Surrogate-model predictions

1. 4H-SiC, Zr_Si-Cu_i complex: surrogate HSE06 (remark: shallow levels aren't counted) transition level above valence band (0/-1) 2.66 eV
2. HfO2 (space group Pca21), I on O's site next to Lu on Hf's site: surrogate HSE06 (remark: shallow levels aren't counted) transition level above valence band (0/-2) 5.2 eV
3. alpha-Al2O3 (space group R-3c), Be_Al-Be_Al pair: ML-HSE06 (remark: shallow levels aren't counted) transition level above valence band (0/-1) 1.63 eV